Crystal & Symmetry & Case & Functional & Remark & Result \\
\hline
Ta$_4$Co$_5$As$_5$ & I$\bar{4}$, tetragonal & Se substituting for As & ML-DD-RSH-CAM & further charges may be stable & E(0/+) - E$_{VBM}$ 1.77 eV \\
In$_{0.8125}$Ga$_{0.1875}$As$_{0.8125}$P$_{0.1875}$–ZnTe heterointerface, strained to InP (001) & - & - & ML-HSE06 + SOC & this method failed a lab check & valence band lineup (first layer measured from the second layer) -0.11 eV \\